Approximate values from a learned model for materials that may not exist (not first-principles results).

formula	space group	functional	estimated smallest same-k valence-to-conduction gap with SOC [eV]
Li2SBr6	P-31m	ML-HSE06 hybrid DFT	2.6